Predictions of a model fitted to DFT for real and hypothetical materials (not calculations)

- Pt₅Ir₅Ca₂ in Pmmm, No. 47: ML-r2SCAN average interband dielectric loss factor ε″ over the 800–2500 nm band 57.4
- Ga₄Cu₃CaO₁₂ in Im-3, No. 204: ML-r²SCAN+U average interband dielectric loss factor ε″ over the 800–2500 nm band 2.0
- ScZrSe₃ in P2₁/m, No. 11: ML-r2SCAN average interband dielectric loss factor ε″ over the 800–2500 nm band 6.4
- Ga₂TiTe₄ in P-1, No. 2: ML-r²SCAN+rVV10 average interband dielectric loss factor ε″ over the 800–2500 nm band 6.3
- Mo₂Zn₂Ta in Cmcm, No. 63: ML-r2SCAN average interband dielectric loss factor ε″ over the 800–2500 nm band 38.8
- Zn₄CuSr₅ in P4/mmm, No. 123: ML-r2SCAN average interband dielectric loss factor ε″ over the 800–2500 nm band 21.6
- Sn₄Ni₃ in R-3m, No. 166: ML-r2SCAN average interband dielectric loss factor ε″ over the 800–2500 nm band 24.8
- LiZn2Co in P4/mmm: ML-r2SCAN average interband dielectric loss factor ε″ over the 800–2500 nm band 31.4